| Formula | Space group | Theory | Resistivity ρ at 300 K [μΩ cm] |
|---|---|---|---|
| Zr2BN | P3m1 | ML-r2SCAN | 28.3 |